Formula	Theory	Remark	Static dielectric constant
a-Si-Mg-Ca-Ti-O (cation ratio Si:Mg:Ca:Ti = 38:22:20:20)	ML-r²SCAN	a learned potential made the glass	10.1
a-Sn-Ba-O (cation ratio Sn:Ba = 57:43)	ML-r²SCAN	a learned potential made the glass	13.7
a-Se-Te-Sb-Ge (30 at.% Te, 19 at.% Sb and 13 at.% Ge, balance Se)	ML-r²SCAN	a learned potential made the glass	21.9
a-Te-W-O (cation ratio Te:W = 87:13)	ML-r²SCAN	a learned potential made the glass	25.5
amorphous Ta59Ba41 oxide	ML-r²SCAN	a learned potential made the glass	14.4
a-Si₁₈Al₁₂.₆B₁₁.₃O₃₀.₈N₂₇.₃	ML-r²SCAN	a learned potential made the glass	6.77
a-Te-Ge-Dy (30 at.% Ge and 15 at.% Dy, balance Te)	ML-r²SCAN	a learned potential made the glass	24.9
a-Si-Ge-Te (35 at.% Ge and 15 at.% Te, balance Si)	ML-r²SCAN	a learned potential made the glass	17.9